# Estimates from a network trained on simulations

crystal & space group & theory & bulk modulus B [GPa] \\
\hline
LaPdF$_7$ & No. 14 & ML-r²SCAN & 43.1 \\
BaGd2S4 & Pnma & ML-r²SCAN & 61 \\
Ba13Nb14O42 & P-1 & ML-r²SCAN & 183 \\
Sr$_3$ZnGa$_2$B$_9$ & No. 107 & ML-r²SCAN & 104 \\